Estimates for ideal, clean interfaces

Task: estimate the ML-r²SCAN+rVV10 result for body-centered tetragonal In(110)/TiSi2-type RuAl2(001) (remark: this method failed a lab check: work of separation).
Answer: interface separation energy 1.9 J m⁻²

Task: estimate the ML-r²SCAN+rVV10 result for hexagonal ZnO(10-10)/trigonal BeF2(10-10).
Answer: interface separation energy 1.7 J m⁻²

Task: estimate the ML-r²SCAN+rVV10 result for delafossite PtCoO2(01-12)/orthorhombic RbO(001) (remark: this method failed a lab check: work of separation).
Answer: interface separation energy 0.6 J m⁻²

Task: estimate the ML-r²SCAN+rVV10 result for cubic ScAl3(111)/rhombohedral B13C2(01-12).
Answer: interface separation energy 3.6 J m⁻²

Task: estimate the ML-r²SCAN+rVV10 result for tetragonal BaTiO3(210)/cubic BaSnO3(110).
Answer: interface separation energy 1.7 J m⁻²

Task: estimate the ML-r²SCAN+rVV10 result for cubic GaAs(111)A/trigonal MgI2(0001).
Answer: interface separation energy 0.3 J m⁻²

Task: estimate the ML-r²SCAN+rVV10 result for hexagonal VP(10-10)/fcc Al(100).
Answer: interface separation energy 2.1 J m⁻²

Task: estimate the ML-r²SCAN+rVV10 result for P21/c MoO2(10-1) on P6222 NbGe2(0001).
Answer: interface separation energy 1.6 J m⁻²

Q: What does ML-r²SCAN+rVV10 give for Cmcm InVO4(010) on I41/a BaMoO4(101)?
A: The interface separation energy is 0.6 J m⁻².

Q: What does ML-r²SCAN+rVV10 give for trigonal BiPO4(10-10)/tetragonal La2O2Te(101)?
A: The interface separation energy is 1 J m⁻².

Task: estimate the ML-r²SCAN+rVV10 result for Pnma Cr3C2(001) on P-3m1 Pr2O2S(01-11) (remark: this method failed a lab check: work of separation).
Answer: interface separation energy 1.7 J m⁻²

Task: estimate the ML-r²SCAN+rVV10 result for baddeleyite-structured HfO2(001) with an Os(0001) overlayer (remark: this method failed a lab check: a work of adhesion's change between two substrates).
Answer: work of interfacial separation per unit area 1.6 J m⁻²

Task: estimate the ML-r²SCAN+rVV10 result for tetragonal TiGa3(101)/zinc-blende AlSb(110) (remark: this method failed a lab check: work of separation).
Answer: interface separation energy 1.5 J m⁻²

Q: What does ML-r²SCAN+rVV10 give for AlB2-type ThNi2(10-10)/hexagonal WC(10-10)?
A: The interface separation energy is 4.5 J m⁻².

Q: What does ML-r²SCAN+rVV10 give for PbO(001) with a Cr(110) overlayer (remark: this method failed a lab check: a work of adhesion's change between two substrates)?
A: The work of interfacial separation per unit area is 0.8 J m⁻².

Q: What does ML-r²SCAN+rVV10 give for α-Pt2Si(100)/cubic SrS(100) (remark: this method failed a lab check: work of separation)?
A: The interface separation energy is 1 J m⁻².

Task: estimate the ML-r²SCAN+rVV10 result for Nb-terminated Nb2AlC(0001) with an Au(001) overlayer (remark: this method has passed no lab check, and failed one on pairs that react).
Answer: work of interfacial separation per unit area 4.4 J m⁻²

Q: What does ML-r²SCAN+rVV10 give for I-42d CuGaSe2(110) on F-43m ZnS(110)?
A: The interface separation energy is 1.2 J m⁻².

Task: estimate the ML-r²SCAN+rVV10 result for Pt(001) on B-ended VB2(0001) (aluminium diboride structure) (remark: this method has passed no lab check, and failed one on pairs that react).
Answer: work of interfacial separation per unit area 4.4 J m⁻²

Task: estimate the ML-r²SCAN+rVV10 result for rock-salt HoAs(100)/orthorhombic Nb2B3(010).
Answer: interface separation energy 2.3 J m⁻²

Task: estimate the ML-r²SCAN+rVV10 result for rhombohedral RbNdO2(0001)/rhombohedral Sb2Te3(0001).
Answer: interface separation energy 0.4 J m⁻²

Q: What does ML-r²SCAN+rVV10 give for Ca-terminated CaSnO3(010) with a RuAl(110) overlayer (remark: this method failed a lab check: a work of adhesion's change between two substrates)?
A: The work of interfacial separation per unit area is 1.1 J m⁻².

Q: What does ML-r²SCAN+rVV10 give for P-3m1 PtTe2(0001) on R-3m Bi(0001)?
A: The interface separation energy is 0.4 J m⁻².

Task: estimate the ML-r²SCAN+rVV10 result for tetragonal MgH2(100)/zircon-type ZrSiO4(110).
Answer: interface separation energy 2 J m⁻²